Machine-learning estimates, not calculations

## monoclinic HfO2, migration of the vanadium interstitial, doubly positive
ML-estimated r2SCAN meta-GGA results
migration barrier: 2.95 eV

## CdTe, C(i) carrying total charge 0, zinc-blende
ML-r2SCAN results
energy barrier for diffusion (excluding formation): 0.67 eV